Ba9Th6Ge10 [Pba2]; ML-DFT (r2SCAN); vl: 3.27 km/s
Ca5FP3 [I4/mcm, no. 140]; ML-r²SCAN+rVV10; vl: 6.23 km/s
Mo2NiTi3 [P4/mmm, no. 123]; ML-DFT (r2SCAN); vl: 5.43 km/s
In3Pt2TiY2 [Amm2, no. 38]; ML-DFT (r2SCAN); vl: 4.17 km/s